LiLaInNbN₄ in #12 | ML-r²SCAN shifted to the HSE06 gap | E_onset (direct absorption, α = 1/μm) 3.1 eV
ZnSiO₃ in #161 | ML-r²SCAN shifted to the HSE06 gap | E_onset (direct absorption, α = 1/μm) 6.1 eV
MgHfSe₃ in #40 | ML-r²SCAN+rVV10 shifted to the HSE06 gap | E_onset (direct absorption, α = 1/μm) 2.2 eV
C11H18Cl3Br2CoO2 in P-1 | ML-r²SCAN+rVV10 shifted to the HSE06 gap | E_onset (direct absorption, α = 1/μm) 3.9 eV
SrUTl2Cr2Pb3S10 in R-3m | ML-r²SCAN shifted to the HSE06 gap | E_onset (direct absorption, α = 1/μm) 2.0 eV
GaCl₂ in #161 | ML-r²SCAN+rVV10 shifted to the HSE06 gap | E_onset (direct absorption, α = 1/μm) 5.0 eV
Ba₃LiSbAs₃ in #1 | ML-r²SCAN+rVV10 shifted to the HSE06 gap | E_onset (direct absorption, α = 1/μm) 1.0 eV
K6Pb2S7 in Pc | ML-r²SCAN shifted to the HSE06 gap | E_onset (direct absorption, α = 1/μm) 2.5 eV
C12H16Cl2AgN4O2 in P-1 | ML-r²SCAN+rVV10 shifted to the HSE06 gap | E_onset (direct absorption, α = 1/μm) 3.3 eV
LaInS₃ in #40 | ML-r²SCAN+rVV10 shifted to the HSE06 gap | E_onset (direct absorption, α = 1/μm) 2.9 eV
Mn2Ta3VO12 in Cm | ML-r²SCAN+U shifted to the HSE06 gap | E_onset (direct absorption, α = 1/μm) 2.5 eV
GaTiF₆ in #12 | ML-r²SCAN+U shifted to the HSE06 gap | E_onset (direct absorption, α = 1/μm) 3.7 eV
CdGeV₂O₈ in #12 | ML-r²SCAN shifted to the HSE06 gap | E_onset (direct absorption, α = 1/μm) 4.6 eV
Li₁₀Cd₅Si₃Ge₂O₂₀ in #2 | ML-r²SCAN shifted to the HSE06 gap | E_onset (direct absorption, α = 1/μm) 4.5 eV
SnAg₂GeSeS₃ in #1 | ML-r²SCAN+rVV10 shifted to the HSE06 gap | E_onset (direct absorption, α = 1/μm) 2.1 eV
Hg2PtBr2Cl4 in I4/mmm | ML-r²SCAN+rVV10 shifted to the HSE06 gap | E_onset (direct absorption, α = 1/μm) 3.5 eV
Mg₂ZnO₃ in #15 | ML-r²SCAN+rVV10 shifted to the HSE06 gap | E_onset (direct absorption, α = 1/μm) 5.2 eV
TlCrVF₆ in #15 | ML-r²SCAN+U shifted to the HSE06 gap | E_onset (direct absorption, α = 1/μm) 3.2 eV
CsAgS in Cmcm | ML-r²SCAN+rVV10 shifted to the HSE06 gap | E_onset (direct absorption, α = 1/μm) 3.4 eV
Mn2HfMoO8 in Cmmm | ML-r²SCAN+U shifted to the HSE06 gap | E_onset (direct absorption, α = 1/μm) 2.3 eV
KMgRhCl6 in P-31c | ML-r²SCAN+rVV10 shifted to the HSE06 gap | E_onset (direct absorption, α = 1/μm) 3.7 eV
Bi₁₄MoSe₂₄ in #87 | ML-r²SCAN shifted to the HSE06 gap + spin-orbit coupling | E_onset (direct absorption, α = 1/μm) 0.5 eV
La₂SiNiSe₄O₂ in #23 | ML-r²SCAN+U shifted to the HSE06 gap | E_onset (direct absorption, α = 1/μm) 2.2 eV
Cu₂ZnSiSe₃S in #8 | ML-r²SCAN shifted to the HSE06 gap | E_onset (direct absorption, α = 1/μm) 1.9 eV
Li₆H₅BrN₂O₂ in #14 | ML-r²SCAN+rVV10 shifted to the HSE06 gap | E_onset (direct absorption, α = 1/μm) 5.1 eV
Y2Ti2O5Se2 in I4/mmm | ML-r²SCAN shifted to the HSE06 gap | E_onset (direct absorption, α = 1/μm) 2.1 eV
Mg₆AlVAu₂O₁₂ in #82 | ML-r²SCAN+U shifted to the HSE06 gap | E_onset (direct absorption, α = 1/μm) 2.3 eV
kesterite Cu₂BeSnS₄ | ML-r²SCAN shifted to the HSE06 gap | E_onset (direct absorption, α = 1/μm) 1.7 eV
KB₅C in #144 | ML-r²SCAN shifted to the HSE06 gap | E_onset (direct absorption, α = 1/μm) 2.2 eV
Na₂SrCaCl₆ in #64 | ML-r²SCAN+rVV10 shifted to the HSE06 gap | E_onset (direct absorption, α = 1/μm) 6.9 eV
Y2MgO4 in C2/m | ML-r²SCAN shifted to the HSE06 gap | E_onset (direct absorption, α = 1/μm) 5.7 eV
RbLi3B4O8 in R-3 | ML-r²SCAN shifted to the HSE06 gap | E_onset (direct absorption, α = 1/μm) 7.6 eV